# Predictions of a model fitted to DFT for real and hypothetical materials (not calculations)

[ML-r²SCAN+rVV10] SrF2(111) on top of Bi2Te2Se(0001): shortest distance across = 3.3 Å
[ML-r2SCAN] Nb14RuTa intermetallic (Cmmm): estimated band gap with spin-orbit coupling = 0.0 eV
[ML-r²SCAN+U+rVV10] Mn2VBr6 (C2/m): hole density of states mass = 8 m_e
[ML-r²SCAN and r²SCAN+rVV10] TlNbOI4 (C2): ionic permittivity = 9